Q: What does ML-r2SCAN shifted to the HSE06 gap give for tetragonal H2KPdRb (space group I4mm)?
A: The refractive-index anisotropy at 589 nm is 1.17.